Properties predicted by machine learning for possibly hypothetical materials.

a cubic lead sulfide (110)/trigonal silicon nitride (10-10) junction was studied in ML-r2SCAN+rVV10 with HSE06 band edges, where its valence-band offset (PbS minus Si3N4) equals 1.53 eV.